{"compound": "cubic LaNi₂(111) contact on monoclinic MgMoO₄(110)", "method": "ML-r2SCAN+rVV10 with HSE06 band edges", "remark": "this method failed a lab check", "n-type Schottky barrier height [eV]": 0.70}
{"compound": "body-centered tetragonal In(101) contact on cubic Ag₂O(100)", "method": "ML-r2SCAN+rVV10 with HSE06 band edges", "remark": "this method failed a lab check", "n-type Schottky barrier height [eV]": -0.04}
{"compound": "tetragonal TaP(103) contact on orthorhombic AlGaN₂(010) [wurtzite (10-10)]", "method": "ML-r2SCAN+rVV10 with HSE06 band edges", "remark": "this method failed a lab check", "n-type Schottky barrier height [eV]": 1.78}
{"compound": "fcc Rh(111) contact on orthorhombic Ca₃AsN(100)", "method": "ML-r2SCAN+rVV10 with HSE06 band edges", "remark": "this method failed a lab check", "n-type Schottky barrier height [eV]": 1.43}
{"compound": "bcc Nb(110) contact on cubic antiperovskite Ca₃PN(110)", "method": "ML-r2SCAN+rVV10 with HSE06 band edges", "remark": "this method failed a lab check", "n-type Schottky barrier height [eV]": 0.77}
{"compound": "P42/mnm MoO2(100) on P-4m2 AlInP2(100) [zincblende (110)]", "method": "ML-r2SCAN+rVV10 with HSE06 band edges", "remark": "this method failed a lab check", "n-type Schottky barrier height [eV]": 1.41}
{"compound": "P21/m ZrTe3(10-1) on Fm-3m KH(110)", "method": "ML-r2SCAN+rVV10 with HSE06 band edges", "remark": "this method failed a lab check", "n-type Schottky barrier height [eV]": 2.81}
{"compound": "TiSi₂(001) [Cmcm] contact on orthorhombic Ag₂SeO₄(001)", "method": "ML-r2SCAN+rVV10 with HSE06 band edges", "remark": "this method failed a lab check", "n-type Schottky barrier height [eV]": 0.16}
{"compound": "rhombohedral Ni₃Se₂(101̄1) contact on cubic CdF₂(111), fit 3", "method": "ML-r2SCAN+rVV10 with HSE06 band edges", "remark": "this method failed a lab check", "n-type Schottky barrier height [eV]": 0.48}
{"compound": "tetragonal Ni₃P(101) contact on tetragonal AlInP₂(100) [zincblende (110)]", "method": "ML-r2SCAN+rVV10 with HSE06 band edges", "remark": "this method failed a lab check", "n-type Schottky barrier height [eV]": 1.10}
{"compound": "cubic LaPd₃(111) contact on tetragonal Cu₂HgSiTe₄(103)", "method": "ML-r2SCAN+rVV10 with HSE06 band edges", "remark": "this method failed a lab check", "n-type Schottky barrier height [eV]": 0.33}
{"compound": "P-6m2 NbN(10-12) on P-4m2 AlInP2(001) [zincblende (100)]", "method": "ML-r2SCAN+rVV10 with HSE06 band edges", "remark": "this method failed a lab check", "n-type Schottky barrier height [eV]": 0.98}
{"compound": "P-3m1 Zr5Te6(10-11) on R3m ZrCl2(0001)", "method": "ML-r2SCAN+rVV10 with HSE06 band edges", "remark": "this method failed a lab check", "n-type Schottky barrier height [eV]": 0.87}
{"compound": "WC-type MoP(0001) contact on rhombohedral AgInO₂(011̄2)", "method": "ML-r2SCAN+rVV10 with HSE06 band edges", "remark": "this method failed a lab check", "n-type Schottky barrier height [eV]": -0.13}
{"compound": "Pm-3m VRh3(110) on Fm-3m RbI(100)", "method": "ML-r2SCAN+rVV10 with HSE06 band edges", "remark": "this method failed a lab check", "n-type Schottky barrier height [eV]": 1.30}
{"compound": "orthorhombic HfSi(210) contact on monoclinic YTaO₄(001)", "method": "ML-r2SCAN+rVV10 with HSE06 band edges", "remark": "this method failed a lab check", "n-type Schottky barrier height [eV]": 1.18}
{"compound": "P63/mmc Ti2GaN(0001) on F-43m GaSb(110)", "method": "ML-r2SCAN+rVV10 with HSE06 band edges", "remark": "this method failed a lab check", "n-type Schottky barrier height [eV]": 0.30}
{"compound": "P42/mnm TaO2(100) on Pmn21 AgCd2GaS4(100)", "method": "ML-r2SCAN+rVV10 with HSE06 band edges", "remark": "this method failed a lab check", "n-type Schottky barrier height [eV]": 0.09}
{"compound": "bcc V(111) contact on perovskite GdScO₃(100)", "method": "ML-r2SCAN+rVV10 with HSE06 band edges", "remark": "this method failed a lab check; 4f levels left out", "n-type Schottky barrier height [eV]": 1.89}
{"compound": "cubic CoSi(110) contact on lorándite TlAsS₂(001)", "method": "ML-r2SCAN+rVV10 with HSE06 band edges", "remark": "this method failed a lab check", "n-type Schottky barrier height [eV]": 0.95}
{"compound": "hexagonal Ti(0001) contact on rhombohedral Fe₂O₃(0001)", "method": "ML-r2SCAN+rVV10 with HSE06 band edges", "remark": "this method failed a lab check", "n-type Schottky barrier height [eV]": 0.87}
{"compound": "δ-NbN(100) contact on rhombohedral MgTiO₃(0001)", "method": "ML-r2SCAN+rVV10 with HSE06 band edges", "remark": "this method failed a lab check", "n-type Schottky barrier height [eV]": 0.65}
{"compound": "C49 ZrSi₂(021) contact on trigonal SiO₂(101̄0)", "method": "ML-r2SCAN+rVV10 with HSE06 band edges", "remark": "this method failed a lab check", "n-type Schottky barrier height [eV]": 3.14}
{"compound": "fcc Cu(111) contact on wurtzite-derived Mg₂PN₃(100)", "method": "ML-r2SCAN+rVV10 with HSE06 band edges", "remark": "this method failed a lab check", "n-type Schottky barrier height [eV]": 3.34}